Rough figures, taken from calculations and perturbed at random

## corundum (Al2O3), Hf on Al's site next to Si on Al's site
approximate HSE06 results
E_C − ε(0/-2): 1.35 eV

## Hf0.5Zr0.5O2 in hafnia's polar orthorhombic form, with Hf and Zr in alternate (001) planes, La on Zr's site next to W on Hf's site
approximate HSE06 results
remark: some electrons of La_Zr–W_Hf(-5) may be the host's own; La_Zr–W_Hf(-5) may not be converged; La_Zr–W_Hf(-7) may not be converged; some electrons of La_Zr–W_Hf(-7) may be the host's own; the host may rearrange around La_Zr–W_Hf(-7)
energy of the -5/-7 transition below the conduction band bottom: 0.1 eV

## zinc-blende ZnTe, 1NN complex of Cl substituting for Te with the Al-on-Zn substitution
approximate HSE06 results
remark: the host may rearrange around Al_Zn–Cl_Te(0); Al_Zn–Cl_Te can rearrange into a lower defect
CBM-referenced depth of ε(+2/0): 1.43 eV

## 4H-SiC in P63mc, vanadium (V, which isn't a vacancy) on Si's site next to interstitial F
approximate HSE06 results
transition level ε(+/2+) measured down from the CBM: 2.14 eV

## wurtzite AlN in P63mc, substitutional S on the N site and a single Ca atom replacing Al on neighbouring sites
approximate HSE06 results
+1/0 transition level relative to the CBM (downward): 4.83 eV